Machine-learning estimates, not calculations

Task: estimate the ML-HSE06 result for interstitial Cr as a nearest neighbour of substitutional N on the O site in Hf0.5Zr0.5O2 in hafnia's polar orthorhombic form, with Hf and Zr in alternate (001) planes.
Answer: binding energy (positive if they attract) (N_O(+2) + Cr_i(+3) → N_O–Cr_i(+5)) 0.08 eV

Q: What does ML-estimated HSE06 give for Li on Al's site next to Li on Al's site in zinc-blende AlAs (space group F-43m)?
A: The binding energy for Li_Al(-1) + Li_Al(-1) → Li_Al–Li_Al(-2) is 0.05 eV.

Q: What does ML-HSE06 give for Ca on the Al site next to Zn at an Al site in θ-Al2O3?
A: The binding energy (positive if they attract) (Fermi level at the valence band's top) is 0.12 eV.

Q: What does ML-HSE06 give for the As-on-Zr substitution with one C atom in an interstitial position as its nearest neighbour in monoclinic ZrO2?
A: The binding energy for As_Zr(-1) + C_i(-2) → As_Zr–C_i(-3) is 1 eV.

Task: estimate the surrogate HSE06 result for one C atom in an interstitial position next to one Se atom in place of a host O atom in rock-salt MgO.
Answer: binding energy (positive if they attract) (Fermi level at the valence band's top) -1.19 eV

Task: estimate the ML-HSE06 result for Y at a site normally held by Ti next to Ge occupying one Ti site in anatase TiO2.
Answer: pair binding energy (Ge_Ti(0) + Y_Ti(-1) → Ge_Ti–Y_Ti(-1)) 0.04 eV

Task: estimate the ML-estimated HSE06 result for Ba on Ga's site next to interstitial O in beta-Ga2O3 (space group C2/m).
Answer: pair binding energy at total charge -3 0.2 eV

Task: estimate the ML-estimated HSE06 result for Y on the Hf sublattice with one P atom in place of a host Hf atom as its nearest neighbour in hafnon, HfSiO4.
Answer: binding energy of the pair in charge state -2 -0.06 eV

Q: What does surrogate HSE06 give for an interstitial Ni atom next to Cd on the Al sublattice in wurtzite AlN (space group P63mc)?
A: The binding energy in the neutral charge state is 2.62 eV.

Q: What does estimated HSE06 give for Nb substituting for Si beside Nb on the Si site in α-quartz SiO2?
A: The fixed-charge binding energy (q = 0) is 1.1 eV.

Task: estimate the ML-HSE06 result for C on N's site next to interstitial N in wurtzite GaN.
Answer: binding energy for E_F pinned at the conduction band's bottom -0.2 eV

Task: estimate the surrogate HSE06 result for Y on the Cu site beside S replacing an O atom in Cu2O (space group Pn-3m).
Answer: binding energy with the Fermi level at the valence band's top -0.02 eV

Task: estimate the surrogate HSE06 result for the Cu_W-Zn_W pair in 2H-WS2 (space group P63/mmc).
Answer: pair binding energy at total charge -1 0.89 eV

Task: estimate the surrogate HSE06 result for the Zr_Zn substitutional defect in the first coordination shell of S on the O sublattice in crystalline InGaZnO4, with Ga and Zn ordered in rows.
Answer: binding energy (positive if they attract) (S_O(+2) + Zr_Zn(+2) → S_O–Zr_Zn(+4)) -1.12 eV

Task: estimate the ML-estimated HSE06 result for a single Mg atom replacing B paired with an empty B lattice site at nearest-neighbour distance in h-BN (space group P63/mmc).
Answer: stabilization energy of the pair in Mg_B(-1) + v_B(-1) → Mg_B–v_B(-2) 1.32 eV

Task: estimate the ML-estimated HSE06 result for one Si atom in place of a host W atom with Ca substituting for W as its nearest neighbour in bulk 2H-WSe2.
Answer: fixed-charge binding energy (q = -2) 0.64 eV

Q: What does surrogate HSE06 give for a complex of Si substituting for Ge and C substituting for O at nearest-neighbour separation in α-quartz GeO2 (space group P3121)?
A: The binding energy with pair and constituents neutral is -0.4 eV.

Q: What does estimated HSE06 give for Ca substituting for Zn directly beside P substituting for S in zinc-blende ZnS?
A: The binding energy (positive if they attract) (Ca_Zn(0) + P_S(-1) → Ca_Zn–P_S(-1)) is -0.08 eV.

Q: What does surrogate HSE06 give for interstitial Cu next to interstitial N in bixbyite Y2O3?
A: The complex binding energy, Cu_i(+2) + N_i(+2) → Cu_i–N_i(+4) is -0.89 eV.

Q: What does ML-estimated HSE06 give for substitutional Cl on the Se site directly beside a single Nb atom replacing Zn in zinc-blende ZnSe?
A: The binding energy of the 0 complex is 0.83 eV.

Task: estimate the surrogate HSE06 result for the C_In-Mn_In pair in bixbyite In2O3.
Answer: association energy for C_In(+1) + Mn_In(+1) → C_In–Mn_In(+2) 0.29 eV

Task: estimate the estimated HSE06 result for a complex of N at an As site and a Sn_In substitution in In0.5Ga0.5As, with In and Ga in alternate (001) planes (the real alloy is mostly random).
Answer: E_B (neutral) -0.1 eV

Task: estimate the ML-estimated HSE06 result for the La_Si-S_C complex in 3C-SiC (space group F-43m).
Answer: binding energy (positive if they attract) (Fermi level at the valence band's top) 0.19 eV

Task: estimate the estimated HSE06 result for the P_C-Sb_C complex in diamond.
Answer: fixed-charge binding energy (q = +2) -3.35 eV